# Approximate values from a learned model

With ML-r2SCAN meta-GGA, we obtain for Ge$_{2}$PtS$_{2}$Yb (10-10) (P-31m, No. 162) a work function of 4.6 eV.

With ML-DFT (PBEsol), we obtain for CNaPt$_{3}$ (P6/mmm, No. 191) a shear modulus of 52 GPa.

Calculations on the β-(Al$_{0.75}$In$_{0.25}$)$_{2}$O$_{3}$/β-AlGaO$_{3}$ heterojunction (substrate: β-Sc$_{2}$O$_{3}$(010)) with an ML model of a dielectric-dependent hybrid + SOC (remark: this method failed a lab check) yield an electron barrier from the first layer into the second of 0.3 eV.

With ML-HSE06 + SOC, we obtain for the GaAsP (6.25% P)/AlAsP (6.25% P) heterojunction (substrate: Ge(001)) (remark: this method failed a lab check) an electron barrier from the first layer into the second of 0.0 eV.

With ML-r2SCAN+rVV10, we obtain for a-Si$_{73}$H$_{27}$ (ρ = 2.581 g/cm³) (remark: a learned potential made the glass) a formation energy of 0.3 eV/atom.

Calculations on the Si–a-Si$_{0.7}$Al$_{0.3}$O$_{1.85}$ interface with ML-r2SCAN with hybrid band edges (remark: a learned potential made the glass; this method failed a lab check) yield an electron barrier of 2.7 eV.

With ML-r2SCAN meta-GGA, we obtain for LaAlFe2Ge2C2 (Amm2) a shear modulus of 69 GPa.

With ML-r2SCAN meta-GGA, we obtain for a-SiO$_{2}$/a-HfO$_{2}$ (oxide layer: 75% V + 25% Na) (remark: a learned potential made the glass; this method failed a lab check; the HfO2 is largely crystalline) a threshold shift of -0.73 V.

Calculations on CdS0.25Se0.4375Te0.3125/In0.8125Al0.1875P on GaSb(001) with ML-HSE06 + SOC (remark: this method failed a lab check) yield a hole barrier from the first layer into the second of -0.2 eV.

With ML-r2SCAN meta-GGA, we obtain for the (20-1) surface of SrCa3Mg4Si8O24 (P2/m) an ionization potential of 6.2 eV.

Calculations on Al$_{2}$BCsCu$_{10}$ (I4/m, No. 87) with ML-r2SCAN+rVV10 yield a predicted band gap of 0.0 eV.

Calculations on substitutional tungsten on the tantalum site in Ca$_{2}$N$_{3}$Ta (C2/c, No. 15) with ML-DD-RSH-CAM (remark: further charges may be stable) yield a transition level above valence band (+1/0) of 2.7 eV.

Calculations on amorphous Zr81Ta19 oxide with ML-r2SCAN+rVV10 (remark: a learned potential made the glass) yield a Young's modulus of 132 GPa.

Calculations on YAgZrS4 (Imma) with ML-GW (G0W0@HSE06) yield a predicted band gap of 1.9 eV.

With ML-r2SCAN meta-GGA, we obtain for BaY6Si3B6O24F2 (P3m1) an electronic permittivity of 3.2.

With ML-r2SCAN meta-GGA, we obtain for Ir$_{2}$Pb$_{3}$ (R-3c, No. 167) a plasma frequency of 2.9 eV.

With ML-r2SCAN+rVV10, we obtain for amorphous Sn52Ir28Al20 oxide (remark: a learned potential made the glass) a formation energy of -2.0 eV/atom.

Calculations on In7Si (Pm) with ML-r2SCAN meta-GGA yield a bulk modulus of 41 GPa.

With ML-r2SCAN meta-GGA, we obtain for B$_{3}$MoTa (0 1 0) (Cmcm, No. 63) a work function of 4.4 eV.

With ML-r2SCAN with HSE06 band edges, we obtain for the Rh$_{3}$Se$_{8}$/Si (111) interface, with segregated B (remark: this method failed a lab check) an electron barrier of 0.5 eV.

With ML-r2SCAN meta-GGA, we obtain for the (100) surface of La3Zn3Al (Cmcm) a work function of 3.0 eV.

With an ML model of a dielectric-dependent hybrid + SOC, we obtain for β-Al1.5Ga0.5O3/β-Al0.75Ga1.25O3 on β-Al0.25In0.5Ga1.25O3(010) (remark: this method failed a lab check) an electron barrier from the first layer into the second of -0.7 eV.

Calculations on CuH$_{35}$C$_{28}$BrN$_{4}$O$_{10}$ (P-1, No. 2) with ML-DD-RSH-CAM with spin-orbit coupling yield a predicted band gap of 5.6 eV.

Calculations on a-As$_{28}$Sb$_{34}$Te$_{38}$ with ML-r2SCAN with HSE06's shift (remark: a learned potential made the glass; this method failed a lab check) yield a predicted Tauc gap of 0.5 eV.